Pnma LaInO3(110) on R-3m SrZrN2(10-14) by ML-r²SCAN+rVV10 with HSE06 band edges -> valence offset (film less substrate) -2.27 eV